Within ML-r2SCAN, a stack with U oxide between amorphous SiO2 and amorphous HfO2 at a coverage of 3.6×10¹⁴ cations/cm² (remark: a learned potential made the glass; this method failed a lab check; the HfO2 is largely crystalline) is found to have a ΔVth of -0.257 V.
an amorphous SiO2–HfO2 dielectric stack incorporating a layer of Eu–Ge–O with cation fractions of 50% Eu and 50% Ge was studied in ML-r2SCAN (remark: a learned potential made the glass; this method failed a lab check; the HfO2 is largely crystalline), where its ΔVth equals -0.279 V.
an amorphous SiO2–HfO2 dielectric stack incorporating a layer of Tb–Sm–O with cation fractions of 75% Tb and 25% Sm was studied in ML-r2SCAN (remark: a learned potential made the glass; this method failed a lab check; the HfO2 is largely crystalline), where its ΔVth equals -0.436 V.
a stack with Ti oxide between amorphous SiO2 and amorphous HfO2 at a coverage of 10.9×10¹⁴ cations/cm² was studied in ML-r2SCAN (remark: a learned potential made the glass; this method failed a lab check; the HfO2 is largely crystalline), where its ΔVth equals -0.090 V.
Within ML-r2SCAN, amorphous SiO2/HfO2 with an oxide layer of 75% Ti and 25% Ag (remark: a learned potential made the glass; this method failed a lab check; the HfO2 is largely crystalline) is found to have a ΔVth of -0.377 V.
Within ML-r2SCAN, an amorphous SiO2–HfO2 dielectric stack incorporating a layer of Na–Sc–O with cation fractions of 75% Na and 25% Sc (remark: a learned potential made the glass; this method failed a lab check; the HfO2 is largely crystalline) is found to have a ΔVth of -1.308 V.
Within ML-r2SCAN, an amorphous SiO2–HfO2 dielectric stack incorporating a layer of P–Sr–O with cation fractions of 50% P and 50% Sr (remark: a learned potential made the glass; this method failed a lab check; the HfO2 is largely crystalline) is found to have a ΔVth of -0.692 V.
Within ML-r2SCAN, an amorphous SiO2–HfO2 dielectric stack incorporating a layer of Ga–Ti–O with cation fractions of 50% Ga and 50% Ti (remark: a learned potential made the glass; this method failed a lab check; the HfO2 is largely crystalline) is found to have a ΔVth of 0.046 V.
amorphous SiO2/HfO2 with an oxide layer of 75% Sc and 25% Pt was studied in ML-r2SCAN (remark: a learned potential made the glass; this method failed a lab check; the HfO2 is largely crystalline), where its ΔVth equals -0.291 V.
an amorphous SiO2–HfO2 dielectric stack incorporating a layer of Be–Y–O with cation fractions of 75% Be and 25% Y was studied in ML-r2SCAN (remark: a learned potential made the glass; this method failed a lab check; the HfO2 is largely crystalline), where its ΔVth equals -0.070 V.
Within ML-r2SCAN, an amorphous SiO2–HfO2 dielectric stack incorporating a layer of Sr–Be–O with cation fractions of 75% Sr and 25% Be (remark: a learned potential made the glass; this method failed a lab check; the HfO2 is largely crystalline) is found to have a ΔVth of -0.956 V.
Within ML-r2SCAN, amorphous SiO2/HfO2 with an oxide layer of 75% Ti and 25% Ba (remark: a learned potential made the glass; this method failed a lab check; the HfO2 is largely crystalline) is found to have a ΔVth of -0.495 V.
Within ML-r2SCAN, an amorphous SiO2–HfO2 dielectric stack incorporating a layer of W–Ca–O with cation fractions of 75% W and 25% Ca (remark: a learned potential made the glass; this method failed a lab check; the HfO2 is largely crystalline) is found to have a ΔVth of -0.373 V.
Within ML-r2SCAN, amorphous SiO2/HfO2 with an oxide layer of 75% Pa and 25% Na (remark: a learned potential made the glass; this method failed a lab check; the HfO2 is largely crystalline) is found to have a ΔVth of -0.539 V.
an amorphous SiO2–HfO2 dielectric stack incorporating a layer of Lu–Tl–O with cation fractions of 75% Lu and 25% Tl was studied in ML-r2SCAN (remark: a learned potential made the glass; this method failed a lab check; the HfO2 is largely crystalline), where its ΔVth equals -0.482 V.
Within ML-r2SCAN, an amorphous SiO2–HfO2 dielectric stack incorporating a layer of Y–In–O with cation fractions of 75% Y and 25% In (remark: a learned potential made the glass; this method failed a lab check; the HfO2 is largely crystalline) is found to have a ΔVth of -0.330 V.
Within ML-r2SCAN, an amorphous SiO2–HfO2 dielectric stack incorporating a layer of Sc–Th–O with cation fractions of 75% Sc and 25% Th (remark: a learned potential made the glass; this method failed a lab check; the HfO2 is largely crystalline) is found to have a ΔVth of -0.186 V.
Within ML-r2SCAN, amorphous SiO2/HfO2 with an oxide layer of 75% P and 25% W (remark: a learned potential made the glass; this method failed a lab check; the HfO2 is largely crystalline) is found to have a ΔVth of -0.462 V.
Within ML-r2SCAN, an amorphous SiO2–HfO2 dielectric stack incorporating a layer of Ge–Tc–O with cation fractions of 75% Ge and 25% Tc (remark: a learned potential made the glass; this method failed a lab check; the HfO2 is largely crystalline) is found to have a ΔVth of -0.177 V.
Within ML-r2SCAN, an amorphous SiO2–HfO2 dielectric stack incorporating a layer of Sc–V–O with cation fractions of 75% Sc and 25% V (remark: a learned potential made the glass; this method failed a lab check; the HfO2 is largely crystalline) is found to have a ΔVth of -0.151 V.
an amorphous SiO2–HfO2 dielectric stack incorporating a layer of La–Ac–O with cation fractions of 75% La and 25% Ac was studied in ML-r2SCAN (remark: a learned potential made the glass; this method failed a lab check; the HfO2 is largely crystalline), where its ΔVth equals -0.637 V.
a-SiO2/a-HfO2 (Tl oxide layer) was studied in ML-r2SCAN (remark: a learned potential made the glass; this method failed a lab check; the HfO2 is largely crystalline), where its ΔVth equals -1.157 V.
amorphous SiO2/HfO2 with an oxide layer of 50% Nb and 50% Sn, at 3.6×10¹⁴ cations/cm² was studied in ML-r2SCAN (remark: a learned potential made the glass; this method failed a lab check; the HfO2 is largely crystalline), where its ΔVth equals -0.159 V.
Within ML-r2SCAN, an amorphous SiO2–HfO2 dielectric stack incorporating a layer of Mo–Pr–O with cation fractions of 50% Mo and 50% Pr (remark: a learned potential made the glass; this method failed a lab check; the HfO2 is largely crystalline) is found to have a ΔVth of -0.401 V.